Compound; Symmetry; Case; Functional; Migration barrier [eV]
Ir₃Ag; No. 59; Ir vacancy hopping, path: the easiest; ML-r2SCAN on a learned potential's paths; 1.98
Pb₂ZrTiO₆; No. 107; Pb vacancy hopping, ion charge: 2, path: the easiest; ML-HSE06 on a learned potential's paths; 2.63
Th₂SnO₅; No. 129; Sn vacancy hopping, ion charge: 2, path: the easiest; ML-r2SCAN on a learned potential's paths; 1.81
ScRhP; No. 62; Sc vacancy hopping, path: the easiest; ML-r2SCAN on a learned potential's paths; 2.49
Ca2Ni3AgAs3P; Pmmn; Ca migration by the vacancy mechanism, path: the easiest; ML-r2SCAN on a learned potential's paths; 1.72
Al₄SbAs₃; No. 215; As diffusing interstitially, path: the easiest; ML-HSE06 on a learned potential's paths; 0.91
TlScO₂; No. 59; O diffusing interstitially, ion charge: -2, path: the easiest; ML-r2SCAN+U on a learned potential's paths; 0.79
Sn₂V₂O₇; No. 15; Sn vacancy hopping, ion charge: 2, path: the easiest; ML-r2SCAN on a learned potential's paths; 1.41
Ga₈As₇P; No. 216; Ga diffusing interstitially, ion charge: 3, path: the easiest; ML-HSE06 on a learned potential's paths; 0.88
Mg₂ZnIr₅B₂; No. 127; B vacancy hopping, path: the easiest; ML-r2SCAN on a learned potential's paths; 2.77
Sc16S21O3; P4212; S migration by the interstitial mechanism, path: the easiest; ML-r2SCAN+rVV10 on a learned potential's paths; 0.72
ZnBe₂N₂; No. 166; N diffusing interstitially, ion charge: 2, path: the easiest; ML-r2SCAN on a learned potential's paths; 1.23
Ti₁₀BSb₆; No. 162; Ti vacancy hopping, path: the easiest; ML-r2SCAN on a learned potential's paths; 1.91
Sr8BeZn24Au7; P21/m; Zn migration by the interstitial mechanism, path: the easiest; ML-r2SCAN on a learned potential's paths; 0.29
Y₅Ge₃; No. 193; Y diffusing interstitially, path: the easiest; ML-r2SCAN on a learned potential's paths; 0.70
SrIrO₄; No. 15; Sr vacancy hopping, ion charge: 2, path: the easiest; ML-r2SCAN on a learned potential's paths; 0.94
Cs₂CrPu₃O₁₂; No. 166; Cs vacancy hopping, ion charge: 2, path: the easiest; ML-r2SCAN on a learned potential's paths; 1.38
AlTaS₄; No. 60; S vacancy hopping, ion charge: -2, path: the easiest; ML-r2SCAN on a learned potential's paths; 1.09
NaSr8Ta3O15; P63/m; O migration by the vacancy mechanism, charge: -2, path: the easiest; ML-HSE06 on a learned potential's paths; 1.49
SrCN₂; No. 166; Sr vacancy hopping, ion charge: 2, path: the easiest; ML-HSE06 on a learned potential's paths; 1.11
Ra2ZnUO6; P21/c; O migration by the vacancy mechanism, charge: -2, path: the easiest; ML-HSE06 on a learned potential's paths; 0.64
Sc3ReB7; Cmcm; B migration by the interstitial mechanism, path: the easiest; ML-r2SCAN on a learned potential's paths; 0.43
Zn₄TeSe₃; No. 215; Zn diffusing interstitially, ion charge: 2, path: the easiest; ML-HSE06 on a learned potential's paths; 0.51
BaBeSi; No. 194; Be diffusing interstitially, path: the easiest; ML-r2SCAN on a learned potential's paths; 0.70
Cu₇Au; No. 142; Cu vacancy hopping, path: the easiest; ML-r2SCAN on a learned potential's paths; 0.67
Ba₂Hf₆Mg₂N₁₁; No. 85; N vacancy hopping, ion charge: 2, path: the easiest; ML-r2SCAN on a learned potential's paths; 1.50
ZnP2; C2/c; Zn migration by the interstitial mechanism, charge: 2, path: the easiest; ML-r2SCAN on a learned potential's paths; 0.43
Zn₂O₂; No. 194; Zn diffusing interstitially, ion charge: 1, path: the easiest; ML-r2SCAN on a learned potential's paths; 0.38
C₁₄H₁₄AgN₅S₃; No. 13; Ag vacancy hopping, ion charge: 1, path: the easiest; ML-HSE06 on a learned potential's paths; 1.31
Pt₂Al₃; No. 164; Al diffusing interstitially, path: the easiest; ML-r2SCAN on a learned potential's paths; 0.68
Nb5Ge4B6; C2/m; B migration by the interstitial mechanism, path: the easiest; ML-r2SCAN on a learned potential's paths; 1.07
Y7Ir3; P63mc; Y migration by the vacancy mechanism, path: the easiest; ML-r2SCAN on a learned potential's paths; 0.67